ML-r²SCAN predicts that CaBCN3 (space group P63/m) has a mean electron mass of 0.98 electron masses.

ML-r²SCAN predicts that Ca4Mg8In15Ga9 (space group I-42m, #121) has an estimated band gap of 0.00 eV.